Surrogate-model predictions

Calculations on Zr substituting for Ce complexed with Hf substituting for Ce in fluorite cerium dioxide with estimated HSE (remark: shallow levels aren't counted) yield a charge-state transition level (0/+) referenced to the VBM of 0.79 eV.